## AlAu₂La₆ (Immm, #71)
ML-r2SCAN results
colour CIELAB (L*): 84.2

## Pt₃CoV (C2/c, #15)
ML-r2SCAN results
colour CIELAB (L*): 84.2

## Ga₁₂CuLa₄ (Iba2, #45)
ML-r2SCAN results
colour CIELAB (L*): 83.1

## Np₈Hf₃Y₄S₁₂ (I4/m, #87)
ML-r2SCAN results
colour CIELAB (L*): 73.3

## Sn₅Ni₂Mg₂Lu (P3m1, #156)
ML-r2SCAN results
colour CIELAB (L*): 81.7

## CuY₃O (Cmcm, #63)
ML-r2SCAN results
colour CIELAB (L*): 77.3

## Sn₂InN₃ (I4/mmm, #139)
ML-r²SCAN+rVV10 results
colour CIELAB (L*): 60.4

## Ru₂ScYC₃ (P4̄m2, #115)
ML-r2SCAN results
colour CIELAB (L*): 75.1

## Rh₂NiSc₄ (R3̄m, #166)
ML-r2SCAN results
colour CIELAB (L*): 74.2

## ZrRhSc (P-62c)
ML-r2SCAN results
colour CIELAB (L*): 76.3

## Ca2Au (Pnma)
ML-r2SCAN results
colour CIELAB (L*): 86.4

## SnNbHfC (P3̄m1, #164)
ML-r2SCAN results
colour CIELAB (L*): 74.1

## Mn₃VHf₂ (P4/mmm, #123)
ML-r2SCAN results
colour CIELAB (L*): 74.0

## Pt₅Nb (Cmmm, #65)
ML-r2SCAN results
colour CIELAB (L*): 83.5

## PtY₆P₂Se₃ (P3, #143)
ML-r²SCAN+rVV10 results
colour CIELAB (L*): 53.7

## LaRh₂V (Fm3̄m, #225)
ML-r2SCAN results
colour CIELAB (L*): 78.3

## Sn₄Fe₃Si₂ (C2/m, #12)
ML-r2SCAN results
colour CIELAB (L*): 79.4

## Zn₂InLi₅La (P4/mmm, #123)
ML-r2SCAN results
colour CIELAB (L*): 81.8

## SrRu2 (P63/mmc)
ML-r2SCAN results
colour CIELAB (L*): 82.9

## Sn₂MgZr₆ (P6̄2m, #189)
ML-r2SCAN results
colour CIELAB (L*): 75.9

## Zn₆AgNiCa₂ (C2/m, #12)
ML-r2SCAN results
colour CIELAB (L*): 86.2

## Pt₃RhSi₄ (Pm, #6)
ML-r2SCAN results
colour CIELAB (L*): 71.6

## BaMg6Rh6 (Immm)
ML-r2SCAN results
colour CIELAB (L*): 80.0

## TiNbAl2Pt4C4 (P63/mmc)
ML-r2SCAN results
colour CIELAB (L*): 74.5